Properties predicted by machine learning for possibly hypothetical materials (not simulated directly):

When BaCu6Si2 in P4/mmm is calculated with ML-r²SCAN, the spectral width of the hyperbolic regime is 0.000 eV.
We ran ML-r²SCAN on tetragonal Rh3CuZn4 in I4/mmm and found that its spectral width of the hyperbolic regime is 0.000 eV.
We ran ML-r²SCAN on orthorhombic Hf2ZrPd4Si4 in Immm and found that its spectral width of the hyperbolic regime is 0.000 eV.
When hexagonal MgAgNi in P-6m2 is calculated with ML-r²SCAN, the spectral width of the hyperbolic regime is 0.000 eV.